Predictions of a model fitted to DFT for real and hypothetical materials

1. Ir2RhSb [P2_1/m, #11]: ML-r²SCAN R at λ = 450 nm 59.1 %
2. Al3NiInS7 [P6_3, #173]: ML-r²SCAN mean-field ordering temperature 73 K